Estimated by a model fitted to DFT

According to ML-predicted r²SCAN+rVV10, Tm(10-10) deposited on Zr2Si(001) has a work of separation of 3.12 J/m².
According to ML-predicted r²SCAN+rVV10, PtCoO2(0001) deposited on MgNb2O6(010) (remark: this method failed a lab check: work of separation) has a work of separation of 2.6 J/m².
At the ML-predicted r²SCAN+rVV10 level, Mg(0001) deposited on K3OI(110) (remark: this method failed a lab check: work of separation) shows a work of separation of 0.21 J/m².
According to ML-predicted r²SCAN+rVV10, TaRu(110) deposited on InSb(100) (remark: this method failed a lab check: work of separation) has a work of separation of 2.49 J/m².
According to ML-predicted r²SCAN+rVV10, TaNi3(001) deposited on tetragonal GeO2(101) (remark: this method failed a lab check: work of separation) has a work of separation of 2.55 J/m².
According to ML-predicted r²SCAN+rVV10, InTe(100) deposited on BaHfN2(001) (remark: this method failed a lab check: work of separation) has a work of separation of 0.71 J/m².
At the ML-predicted r²SCAN+rVV10 level, HfRu(100) deposited on GeS(100) (remark: this method failed a lab check: work of separation) shows a work of separation of 2.68 J/m².
According to ML-predicted r²SCAN+rVV10, TiN(001) on C(110) (diamond structure) (remark: this method failed its lab check) has a work of separation of 2.77 J/m².